- Mo3OS5(11-3) surface (Cm, No. 8): ML-DFT-r2SCAN IP 5.4 eV
- TiSr2O4 (I4/mmm, No. 139), (Ti_Sr + Sr_Ti) defect complex, charge: 0: ML-r2SCAN+U antisite pair formation energy (nearby sites) 5.4 eV